Crystal, Space group, System, Theory, VBM depth below vacuum [eV]
sodium fluoborate, "P4/nmm, #129", "(110)-oriented surface, from the bulk band edges", ML-r²SCAN+rVV10, 9.87
Cs3 O5 Rb3 Zn2, "Cm, #8", "(010)-oriented surface, from the bulk band edges", ML-r2SCAN, 2.27